Every entry in this file is a machine-learned estimate of what the listed functional would return, not a calculated or measured result. Some random noise has been added.

This section concerns a film of RuAl(110) on YOF(0001) (rhombohedral oxyfluoride structure) with F at a coverage of 0.50 ML at the interface (remark: not checked against measurements), whose film-substrate work of separation (including relaxation, with the impurity remaining on the surface where it is more stable) in ML-predicted r2SCAN is 0.3 J/m².
Our ML-predicted r2SCAN+rVV10 estimate of the relaxed interfacial work of separation for Ag(001) on PtCoO2(01-12) (delafossite structure) with 1.3e15 atoms/cm² of Mn trapped beneath the film (remark: this method has passed no lab check, and failed one on pairs that react) is 3.2 J/m2.
In ML-predicted r2SCAN, the relaxed adhesion energy (work per area to split the interface, minimized over which surface keeps the impurity) associated with the Pb(001)/β-YF3-type YF3(001) interface after the addition of 5.4 atoms of Ti per square nanometre (remark: not checked against measurements) is 0.62 J/m2.
[ML-predicted r2SCAN] The relaxed work of separation for Pb(111) bonded to Si-ended RuSi(111) (caesium chloride structure) with Mg at a dose of 8.8e14 cm^-2 in between (remark: not checked against measurements) is 1.2 J/m².
ML-predicted r2SCAN+rVV10 predicts the relaxed separation energy per unit area for the Cu(111)/rutile-type MgF2(110) boundary decorated with 3.4e14 atoms/cm² of Ti (remark: this method failed a lab check: a work of adhesion's change between two substrates) to be 0.84 J/m2.
Within the ML-predicted r2SCAN approximation, the work of separation (relaxed, with the impurity staying on whichever surface gives the lower energy) for a film of CuAu(101) on tugarinovite-type MoO2(-101) with 1/4 ML of B at the interface (remark: not checked against measurements) takes the value 0.8 J/m².
Note on the TiAl(101)-on-polar orthorhombic hafnia-type HfO2(210) interface carrying 5.3e14 atoms/cm² of Al (remark: not checked against measurements): relaxed separation work with ML-predicted r2SCAN is about 1.5 J/m2.
The ML-predicted r2SCAN prediction for the relaxed film-substrate work of separation of the TiN(001)/FeB-type HfSi(111) stack with 11.4 Cl atoms per square nanometre between the layers (remark: not checked against measurements) is 0.53 J/m².
The ML-predicted r2SCAN+rVV10 interfacial work of separation (both surfaces relaxed, impurity retained by the one that binds it more strongly) for Bi(0001) on orthorhombic perovskite-type LaScO3(010) with F at 3.8 atoms per nm² where the two meet (remark: this method failed a lab check: a work of adhesion's change between two substrates) is about 1.13 J/m2.
If you need the relaxed film-substrate work of separation for Cu(001) in contact with TiSi-ended Ti5Si3(10-11) (Mn5Si3 structure) across an interface containing O at 1/4 monolayer coverage (remark: not checked against measurements), ML-predicted r2SCAN gives 1.9 J/m².
